# Estimates from a network trained on simulations

We ran ML-DFT-r2SCAN on TiMg₆Te₈ [Fm-3m] and found that its effective mass of holes is 0.52 m0.

We ran ML-DFT-r2SCAN on Ba2FeAlO6 [I4/m] and found that its predicted electronic band gap is 0.34 eV.

We ran ML-r2SCAN+rVV10 with HSE06 band edges on a cubic RuSi(100)/orthorhombic Ca₃GeO(110) stack and found that its VBO (film relative to the substrate) is -0.52 eV.

When InSc₂N₃ [Pnma] is calculated with ML-HSE06, on the structure from r2SCAN, the high-frequency dielectric constant (HSE06) is 7.72.

We ran ML-DFT-HSE06 on LaNaK₂Br₆ [P2₁/c] and found that its predicted electronic band gap is 5.78 eV.

We ran ML-HSE06+SOC on the junction between InₓGa₁₋ₓAs (x = 0.25) and In₀.₈₁₂₅Ga₀.₁₈₇₅As₀.₃₁₂₅P₀.₆₈₇₅, coherently strained to (001)-oriented GaAs (remark: this method failed a lab check) and found that its CBO (second layer relative to the first layer) is 0.01 eV.

We ran ML-DD-RSH-CAM on a fluorine-on-oxygen substitution in Sr₃Ba₂O₅ [R-3m] (remark: further charges may be stable) and found that its trap level Et − Ev (+1/0) is 5.28 eV.

We ran ML-DFT-r2SCAN on the (01-12) facet of Li₅CuGe₂Pt₂₁ [R-3m] and found that its work function φ is 4.91 eV.